Surrogate-model predictions

## diamond cubic elemental silicon (Fd$\bar{3}$m, no. 227), silicon interstitial adjacent to an interstitial vanadium atom
ML-predicted hybrid DFT (HSE06) results
binding energy (energy cost of separating the pair) for Si$_{\mathrm{i}}$[0] + vanadium$_{\mathrm{i}}$[1+] → (Si$_{\mathrm{i}}$–vanadium$_{\mathrm{i}}$)[1+]: 2.25 eV

## monoclinic zirconium(IV) oxide, Hf$_{\mathrm{Zr}}$-Mn$_{\mathrm{i}}$ complex
estimated hybrid DFT (HSE06) results
binding energy (energy cost of separating the pair) for Hf$_{\mathrm{Zr}}$[0] + Mn$_{\mathrm{i}}$[1−] → (Hf$_{\mathrm{Zr}}$–Mn$_{\mathrm{i}}$)[1−]: 0.08 eV

## wurtzite gallium mononitride, Si$_{\mathrm{N}}$-V$_{\mathrm{N}}$ complex
estimated hybrid DFT (HSE06) results
binding energy (energy cost of separating the pair) for Si$_{\mathrm{N}}$[1−] + V$_{\mathrm{N}}$[0] → (Si$_{\mathrm{N}}$–V$_{\mathrm{N}}$)[1−]: 0.88 eV

## β-gallium sesquioxide, La$_{\mathrm{Ga}}$-V$_{\mathrm{O}}$ complex
surrogate hybrid DFT (HSE06) results
binding energy (energy cost of separating the pair) for La$_{\mathrm{Ga}}$[0] + V$_{\mathrm{O}}$[0] → (La$_{\mathrm{Ga}}$–V$_{\mathrm{O}}$)[0]: 0.28 eV

## corundum (aluminum(III) oxide), La$_{\mathrm{Al}}$-Cr$_{\mathrm{i}}$ complex
ML-predicted hybrid DFT (HSE06) results
binding energy (energy cost of separating the pair) for La$_{\mathrm{Al}}$[0] + Cr$_{\mathrm{i}}$[1−] + e⁻ → (La$_{\mathrm{Al}}$–Cr$_{\mathrm{i}}$)[2−]: 0.64 eV

## monoclinic hafnium(IV) oxide (P2$_1$/c, no. 14), La$_{\mathrm{Hf}}$-Se$_{\mathrm{O}}$ complex
surrogate hybrid DFT (HSE06) results
binding energy (energy cost of separating the pair) for La$_{\mathrm{Hf}}$[1−] + Se$_{\mathrm{O}}$[6+] → (La$_{\mathrm{Hf}}$–Se$_{\mathrm{O}}$)[5+]: 1.75 eV

## ordered Hf$_{0.5}$Zr$_{0.5}$O$_2$ (Pc, no. 7), Y$_{\mathrm{Zr}}$-Zr$_{\mathrm{O}}$ complex, long-range-ordered alloy
estimated hybrid DFT (HSE06) results
binding energy (energy cost of separating the pair) for Y$_{\mathrm{Zr}}$[1−] + Zr$_{\mathrm{O}}$[1+] → (Y$_{\mathrm{Zr}}$–Zr$_{\mathrm{O}}$)[0]: 0.52 eV

## 4H-carborundum, Bi$_{\mathrm{Si}}$-P$_{\mathrm{C}}$ complex
estimated hybrid DFT (HSE06) results
binding energy (energy cost of separating the pair) for Bi$_{\mathrm{Si}}$[1−] + P$_{\mathrm{C}}$[1+] → (Bi$_{\mathrm{Si}}$–P$_{\mathrm{C}}$)[0]: 0.58 eV

## C (Fd-3m), Si on C's site next to interstitial Na
surrogate hybrid DFT (HSE06) results
binding energy (energy cost of separating the pair) for neutral pair from neutral constituents: -0.18 eV

## α-tin(II) oxide, Cu$_{\mathrm{Sn}}$-Sn$_{\mathrm{i}}$ complex
ML-hybrid DFT (HSE06) results
binding energy (energy cost of separating the pair) for E$_F$ at the CBM: 1.28 eV

## zinc-blende cadmium(II) telluride, Y$_{\mathrm{Cd}}$-Y$_{\mathrm{Cd}}$ complex
surrogate hybrid DFT (HSE06) results
binding energy (energy cost of separating the pair) for Y$_{\mathrm{Cd}}$[1+] + Y$_{\mathrm{Cd}}$[1+] → (Y$_{\mathrm{Cd}}$–Y$_{\mathrm{Cd}}$)[2+]: -0.27 eV

## 2H-aluminium nitride, Be$_{\mathrm{Al}}$-Ta$_{\mathrm{Al}}$ complex
ML-estimated hybrid DFT (HSE06) results
binding energy (energy cost of separating the pair) for Be$_{\mathrm{Al}}$[1−] + Ta$_{\mathrm{Al}}$[0] → (Be$_{\mathrm{Al}}$–Ta$_{\mathrm{Al}}$)[1−]: 0.22 eV

## cubic gallium(III) antimonide, Ga$_{\mathrm{Sb}}$-In$_{\mathrm{Ga}}$ complex
ML-predicted hybrid DFT (HSE06) results
binding energy (energy cost of separating the pair) for E$_F$ at the VBM: 0.35 eV

## zinc-blende gallium monoarsenide, Ti$_{\mathrm{Ga}}$-Cr$_{\mathrm{i}}$ complex
ML-predicted hybrid DFT (HSE06) results
binding energy (energy cost of separating the pair) for neutral pair from neutral constituents: 0.43 eV

## rutile GeO2 (P42/mnm), In on Ge's site next to interstitial Cu
ML-hybrid DFT (HSE06) results
binding energy (energy cost of separating the pair) for In$_{\mathrm{Ge}}$[1−] + Cu$_{\mathrm{i}}$[2+] → (In$_{\mathrm{Ge}}$–Cu$_{\mathrm{i}}$)[1+]: 0.96 eV

## cubic diindium trioxide, C$_{\mathrm{O}}$-S$_{\mathrm{O}}$ complex
ML-estimated hybrid DFT (HSE06) results
binding energy (energy cost of separating the pair) for C$_{\mathrm{O}}$[4+] + S$_{\mathrm{O}}$[2+] → (C$_{\mathrm{O}}$–S$_{\mathrm{O}}$)[6+]: -0.34 eV